ML-r2SCAN+rVV10 predicts that Ca5OS4 (I4) has a hydrostatic bulk modulus of 64 GPa. ML-DFT-r2SCAN gives V8Cr2Mn (C2/m, No. 12) a hydrostatic bulk modulus of 154 GPa. ML-DFT-r2SCAN gives AgCoY4Se8 (F-43m) a hydrostatic bulk modulus of 59 GPa. ML-DFT-r2SCAN predicts that Pd4Cu2Mg (C2/m) has a hydrostatic bulk modulus of 155 GPa. ML-DFT-r2SCAN gives Hf2Ta12Ir6Pd6Au (Imm2, No. 44) a hydrostatic bulk modulus of 240 GPa. ML-DFT-r2SCAN predicts that BaLaMg4 (F-43m) has a hydrostatic bulk modulus of 29 GPa. ML-DFT-r2SCAN predicts that MgPd2Ga (P4/mmm, No. 123) has a hydrostatic bulk modulus of 130 GPa. ML-DFT-r2SCAN gives Bi6AgI5 (C2/m, No. 12) a hydrostatic bulk modulus of 19 GPa. ML-DFT-r2SCAN gives Eu16AgIr10Au (P3m1, No. 156) a hydrostatic bulk modulus of 61 GPa. ML-DFT-r2SCAN predicts that Ni3Ir2P3 (I4/mmm, No. 139) has a hydrostatic bulk modulus of 221 GPa. ML-DFT-r2SCAN gives SrZn2Sn2O7 (I4/mmm, No. 139) a hydrostatic bulk modulus of 163 GPa. ML-DFT-r2SCAN predicts that CaCrAl11 (C2/m, No. 12) has a hydrostatic bulk modulus of 78 GPa. ML-DFT-r2SCAN gives Sc3Ta15Ti2Te20 (C2/m, No. 12) a hydrostatic bulk modulus of 68 GPa. ML-DFT-r2SCAN gives CaNiAl3 (Pnma, No. 62) a hydrostatic bulk modulus of 81 GPa. ML-r2SCAN+rVV10 gives C20H26MnN4O12S2 (P-1) a hydrostatic bulk modulus of 20 GPa. ML-DFT-r2SCAN predicts that Mg2BeAl5GaW (Amm2) has a hydrostatic bulk modulus of 95 GPa. ML-DFT-r2SCAN gives Ca4BiPt3O12 (C2/m, No. 12) a hydrostatic bulk modulus of 145 GPa. ML-DFT-r2SCAN predicts that PaTaC2 (Pnma, No. 62) has a hydrostatic bulk modulus of 251 GPa. ML-r2SCAN+rVV10 predicts that La8P3O4Pt (R-3m, No. 166) has a hydrostatic bulk modulus of 89 GPa. ML-r2SCAN+U predicts that aluminium niobate (AlNbO4) (C2/c, No. 15) has a hydrostatic bulk modulus of 150 GPa. ML-DFT-r2SCAN gives CaPtGe5 (P4/mmm, No. 123) a hydrostatic bulk modulus of 80 GPa. ML-DFT-r2SCAN predicts that AlZn8Ni3Ag5Pt2 (I-4m2, No. 119) has a hydrostatic bulk modulus of 137 GPa. ML-DFT-r2SCAN gives CaPd2BeAs (I4mm) a hydrostatic bulk modulus of 99 GPa. ML-DFT-r2SCAN gives YRhZnGe2 (I-4m2, No. 119) a hydrostatic bulk modulus of 118 GPa.